All results below come from a machine-learned surrogate that estimates what the named method would give; none is a calculation or measurement. Some random noise has been added.

With ML-r2SCAN, the interface segregation energy (lowest-energy interface site minus semiconductor bulk site) for Y2Au (relaxed from COD 2018284) on Ge(001) with Ni at an interstitial site at the interface (remark: an idealized interface) is -1.99 eV.
In this work, the interface segregation energy for Ge occupying one Si site at the interface that Si(001) forms with BaSi (remark: an idealized interface) at the ML-r2SCAN level is about -0.1 eV.
The ML-r2SCAN number for the segregation energy (dopant energy at the best interface site minus that inside the semiconductor) of one Zr atom in an interstitial position at the interface that Ge(001) forms with a-Ho0.7Si0.3O1.41N0.16 (remark: an idealized interface; a learned potential made the glass) is -5.3 eV.
The predicted work of separation after relaxation for Ba(110) deposited over 5.7 F atoms per square nanometre on rock salt-structured TiC(110) (remark: not checked against measurements), using ML-r2SCAN, is 2.07 J/m².
We report the ML-r2SCAN relaxed work of adhesion for Ga(010) in contact with molybdenum disilicide-structured WSi2(101) across an interface containing F at 12.3 atoms per nm² (remark: not checked against measurements) as 0.0 J/m².
ML-r2SCAN | the Bi(0001)/rhombohedral oxyfluoride-structured YOF(0001) interface after the addition of B impurities at 8.1e14 cm⁻² (remark: not checked against measurements) | relaxed work of adhesion | 0.0 J/m²
For reference, the ML-r2SCAN work of separation for the Ti(0001)/Ti-terminated Mn5Si3-structured Ti5Si3(10-11) boundary decorated with Mn impurities at 1.2e15 cm⁻² (remark: not checked against measurements) is 5.0 J/m².
Note that the ML-HSE06 pairing energy (neutral pair from neutral constituents, energy cost of separating the pair) for the tantalum–beryllium complex (Ta_i–Be_Ge) in rutile germanium oxide is 7.6 eV.
Q: What is the ML-r2SCAN work of separation after relaxation for molybdenum disilicide-structured WSi2(101) coated with CuAu(101), with S at 4.6 atoms per nm² at the boundary (remark: not checked against measurements)? A: about 0.9 J/m².
Next is an interstitial B atom added to a complex of one vacancy and four As on adjoining lattice sites in diamond cubic Si, where ML-HSE06 puts the neutral-interstitial binding energy at about 3.3 eV.
If ML-r2SCAN is used for Cu(001) deposited over B at 11.4 atoms per nm² on Ta-terminated aluminium diboride-structured TaB2(0001) (remark: not checked against measurements), the resulting relaxed work of adhesion is 3.9 J/m².
What does ML-HSE06 give for the pair binding energy (isolated defects minus complex) for neutral pair from neutral constituents of the Ti–Li complex (Ti_i–Li_i) in 4H-silicon carbide (P6_3mc, #186)? about 1.1 eV.
